Crystal & Space group & System & Theory & Remark & Result \\
\hline
Ce4Si3 & I-43d & - & ML-r2SCAN & - & shear modulus G 34.4 GPa \\
Hg0.5625Cd0.4375Te/CdTe on CdTe(001) & - & - & ML-HSE06 with spin–orbit coupling & this method failed a lab check & VBM of Hg0.5625Cd0.4375Te relative to CdTe 0.28 eV \\
SnK4O3 & Pbca & interstitial oxygen (O_i) & ML-HSE06 & further charges may be stable & donor level (+/0) above E_v 0.15 eV \\
SnAl4Sc & F-43m & - & ML-r2SCAN & - & predicted E_gap 0.00 eV \\
monolayer ZrS3 on PtTe2 & - & - & ML-r2SCAN+rVV10 & - & ideal work of separation (unrelaxed) 0.30 J m⁻² \\
AlCu3LiSbO6 & C2/c & - & ML-HSE06 & - & predicted E_gap 2.55 eV \\
Ag2Hf & C2 & - & ML-r2SCAN & - & compression modulus 124 GPa \\
Rh3FeTi4 & P-3m1 & - & ML-r2SCAN & without LO-TO splitting & top zone-centre optical mode 287 cm-1 \\
Pd2Al2O7 & C2/c & interstitial hydrogen atom (H_i) & an ML model of the study of a defect (r2SCAN, against HSE06's band edges) & further charges may be stable & defect formation energy E_f (E_F at midgap, most favorable chemical potentials) 0.33 eV \\
Au(111) contact to BaCu2S2(101) & - & - & ML-r2SCAN+rVV10 with HSE06 band edges & this method failed a lab check & electron injection barrier 1.43 eV \\
Ga5ScCa4(112) surface & P4/mmm & - & ML-r2SCAN & - & surface formation energy 0.86 J m⁻² \\
amorphous Ge2Se98 & - & - & ML-r2SCAN+rVV10 & a learned potential made the glass & Young's modulus (Y) 11.4 GPa \\
Ba2CaWO6 & C2/m & - & ML-r2SCAN & without LO-TO splitting & top zone-centre optical mode 827 cm-1 \\
Nb2AlTe4 & P2_1/c & - & ML-r2SCAN+rVV10 & - & shear modulus G 25.1 GPa \\
Fm-3m BaF2(110) on Pmn21 Cu2CdSiS4(010) & - & - & ML-r2SCAN+rVV10 with HSE06 band edges & - & VBM of BaF2 relative to Cu2CdSiS4 -3.44 eV \\
In3Co3Ge4(110) surface & Im-3m & - & an ML model of the study of adsorption in HSE06 (starting from r2SCAN's structures) & - & HSE06 ΔE_ads(H) -0.36 eV \\
PdWO4 & C2/m & temperature: 300 & ML-r2SCAN+rVV10 & - & average LTC at 300 K excluding isotope scattering, from r2SCAN Boltzmann transport calculations 7.8 W m⁻¹ K⁻¹ \\
Hf32Ni30B38 glass & - & - & ML-r2SCAN & a learned potential made the glass & E_form -0.46 eV per atom \\
NiMnF8 & Pmmn & - & ML-r2SCAN+rVV10 & - & electron effective mass 4.7 m0 \\
Pt(001) on Ti-terminated 211 MAX-structured Ti2SnC(0001) & - & - & ML-r2SCAN+rVV10 & this method failed a lab check & interface separation energy 6.35 J m⁻² \\
MnAl2O4 & P4_122 & temperature: 300 K & ML-r2SCAN+U & - & lattice contribution to thermal conductivity in the isotopically pure limit 16.6 W m⁻¹ K⁻¹ \\
Ga10PC6N & P63mc & neutral Ga vacancy, Ga-rich & ML-r2SCAN & - & formation energy 1.67 eV \\
Cs2H3AsSeO8 & P-1 & - & ML-r2SCAN & - & electron effective mass 0.60 m0 \\
IrInScO6(2-1-12) surface & P-31c & - & ML-r2SCAN & - & ionisation energy 6.31 eV \\
CaAu2O4 & I41/a & - & ML-r2SCAN0 & - & static dielectric constant 9.2 \\
LuNbO4 (lutetium niobate) & C2/c & interstitial niobium (Nb_i) & ML-DD-RSH-CAM & further charges may be stable & donor level (+/0) above E_v 4.55 eV \\
Zr0.8Ba0.2O1.8/4H-SiC & - & - & ML-r2SCAN with hybrid band edges & a learned potential made the glass; this method failed a lab check & ΔE_c (Zr0.8Ba0.2O1.8 relative to 4H-SiC) 0.40 eV \\
amorphous Ti67Sn16Bi12Si5 oxide & - & - & ML-r2SCAN with HSE06's shift & a learned potential made the glass; this method failed a lab check & predicted Tauc gap energy E_T 3.85 eV \\
BaMnPtO6 & P312 & - & ML-r2SCAN & - & hole effective mass m_h* 6.0 m0 \\
In2BP3 & I-4m2 & - & ML-r2SCAN & - & average LTC at 300 K excluding isotope scattering, from r2SCAN Boltzmann transport calculations 26.2 W m⁻¹ K⁻¹ \\
Zn4P6N12Se & I-43m & - & ML-r2SCAN & without LO-TO splitting & top zone-centre optical mode 1149 cm-1 \\
SiC (silicon carbide) & P6_3mc & nitrogen on the carbon site (N_C) & ML-r2SCAN & further charges may be stable & donor level (+/0) above E_v 2.88 eV \\